Estimates, from a fitted model

Each compound, then its ML-estimated electron affinity [eV]
CdSe0.8O0.2: 4.92
Cs0.95K0.05Br: 0.39
Cs0.9Rb0.1Au: 1.63
ZrH6CBr3N: 3.43
Zn2O: 4.02
SrMnS3: 3.79
CsTeCl3: 3.39
In0.68B0.32N (F-43m): 4.20